Machine-learning estimates for real and hypothetical materials (not simulated directly):

Task: estimate the ML-DFT (r2SCAN) result for Cu3MgFe2O8 (space group R-3m).
Answer: unscreened plasma frequency 1.52 eV

Task: estimate the ML-DFT (r2SCAN) result for Ca6AuGa (space group P21/m, no. 11).
Answer: unscreened plasma frequency 2.13 eV

Task: estimate the ML-DFT (r2SCAN) result for Sr2Pt2Sn (space group Cmce, no. 64).
Answer: unscreened plasma frequency 3.48 eV

Task: estimate the ML-DFT (r2SCAN) result for MoCr10C3 (space group Fm-3m, no. 225).
Answer: unscreened plasma frequency 1.34 eV